Learned estimates of DFT results for possibly hypothetical materials (not simulated directly):

With ML-r2SCAN+rVV10, we obtain for triclinic NH4Li(NH3)4PNH2S3·NH3 (P-1, No. 2) an effective mass of holes of 10.1 m0. Calculations on orthorhombic C3La3Re (111) (Cmcm, No. 63) with ML-r²SCAN yield an electron work function of 2.39 eV. Calculations on the junction between SrHfO3 and YLuO3 (substrate: SrTiO3(001)) with an ML model of a dielectric-dependent hybrid + spin-orbit coupling (remark: this method failed a lab check) yield a CBM of YLuO3 relative to SrHfO3 of 0.97 eV. With ML-r²SCAN, we obtain for amorphous Se52Y37Al11 oxynitride with 27% N (remark: a learned potential made the glass) an energy of formation of -2.13 eV/atom. With ML-r²SCAN, we obtain for LaAl4Si3 (R-3) an estimated band gap of 0.00 eV. Calculations on amorphous S-As-Ge-Si (22 at.% As, 17 at.% Ge and 11 at.% Si, balance S) with ML-r2SCAN+D3 (remark: a learned potential made the glass) yield an estimated E_g excluding tail states of 1.97 eV. With ML-HSE06, we obtain for the point defect W_Ta in cubic Ag3S4Ta (P-43m, No. 215) (remark: further charges may be stable) an E(+/0) - E_VBM of 1.18 eV. With ML-r2SCAN+U+rVV10, we obtain for trigonal hafnium dichloride (P-3m1, No. 164) an effective mass of holes of 1.05 m0. Calculations on Co9B8Pd3S4 (P4mm) with ML-r²SCAN yield a ħω_p of 2.44 eV. With ML-r2SCAN+rVV10 with HSE06 band edges, we obtain for Pd(111) on LiTaO3(10−10) (lithium niobate structure) an n-type SBH of 2.14 eV. Calculations on the (001) surface of Ti24AlZn4Cu3 (P4/nmm) with ML-r²SCAN yield a r2SCAN-calculated fluorine adsorption energy ΔE_F of -2.46 eV. With ML-r²SCAN, we obtain for VBO4 (Cm) (at 300 K) a lattice thermal conductivity without isotope scattering of 6.0 W m⁻¹ K⁻¹. Calculations on amorphous yttrium silicon aluminum titanium oxide (Si/(Y+Si+Al+Ti) = 0.27, Al/(Y+Si+Al+Ti) = 0.18, Ti/(Y+Si+Al+Ti) = 0.07) with ML-r²SCAN (remark: a learned potential made the glass) yield an estimated electronic band gap taking tail states into account of 3.66 eV. Calculations on the dilute limit of Pb doping in cubic platinum (Fm-3m, No. 225) with ML-r²SCAN yield a ΔH_sol (elemental solute reference) of 0.05 eV. Calculations on trigonal Cr2Cs3LiO8 (P-3m1, No. 164) with ML-r²SCAN yield an effective mass of holes of 7.2 m0. Calculations on the (111) surface of LaNiZn (Ia-3) with ML-r²SCAN yield a r2SCAN-calculated fluorine adsorption energy ΔE_F of -2.59 eV. With ML-DD-RSH-CAM, we obtain for the point defect Va_N in orthorhombic N2SiSr (Cmce, No. 64) (remark: further charges may be stable) an E(0/−) - E_VBM of 3.89 eV. Calculations on amorphous ITZO (In:Zn:Sn = 54:31:15) with ML-r2SCAN+rVV10 (remark: a learned potential made the glass) yield a Young's modulus of 108 GPa. Calculations on the point defect P_i in tetragonal AlGaLi6Mg6P8 (I-4m2, No. 119) with ML-HSE06 (remark: further charges may be stable) yield an E(+/0) - E_VBM of 0.95 eV. With ML-r2SCAN+rVV10, we obtain for the Nb(110)/LaInO3(010) interface (remark: this method failed a lab check) an interfacial cleavage energy of 3.41 J m⁻². Calculations on amorphous aluminum strontium lanthanum niobium oxide (Sr/(Al+Sr+La+Nb) = 0.14, La/(Al+Sr+La+Nb) = 0.07, Nb/(Al+Sr+La+Nb) = 0.06) with ML-r2SCAN with HSE06's shift (remark: a learned potential made the glass; this method failed a lab check) yield an estimated E_g (Tauc) of 4.98 eV. Calculations on cubic BaF2(111) grown on hexagonal AcCl3(10-10) with ML-r2SCAN+rVV10 with HSE06 band edges yield a VBM of BaF2 relative to AcCl3 of -1.56 eV. Calculations on the 1L SnSe2/Mg(10-10) interface with ML-r2SCAN+rVV10 yield an unrelaxed interfacial cleavage energy of 5.85 J m⁻². Calculations on VSn2/ZnSe(001) with ML-r2SCAN with HSE06 band edges (remark: this method failed a lab check) yield an n-type SBH of 1.13 eV. With ML-r2SCAN+U, we obtain for hexagonal CoO3Pd (P6_3cm, No. 185) an effective mass of holes of 6.4 m0. With an ML model of a dielectric-dependent hybrid + spin-orbit coupling, we obtain for the junction between β-Ga2O3 and β-(In0.25Ga0.75)2O3 (substrate: β-Ga2O3(010)) (remark: this method failed a lab check) a VBM of β-Ga2O3 relative to β-In0.5Ga1.5O3 of -0.05 eV. With ML-r²SCAN, we obtain for orthorhombic calcium pyroniobate (Ibam, No. 72) an ε_∞ (r2SCAN) of 4.69. With ML-r²SCAN, we obtain for the neutral point defect Va_O in monoclinic LaO6Se2 (P2_1/c, No. 14) (O-rich) a formation energy of 0.42 eV. With ML-r²SCAN, we obtain for TiRu on Ge(111) a specific interface energy γ_i of 1.07 J m⁻². With ML-r2SCAN+rVV10, we obtain for Rb2NaSrCl5 (Cmc21) an electron band mass of 0.48 m0. With ML-r²SCAN, we obtain for the dilute limit of Zr doping in cubic scandium (Im-3m, No. 229) a ΔH_sol (elemental solute reference) of 0.40 eV. With ML-r²SCAN, we obtain for tetragonal Ir2Sn2Sr (P4/nmm, No. 129) a ΔH_f of -0.52 eV/atom.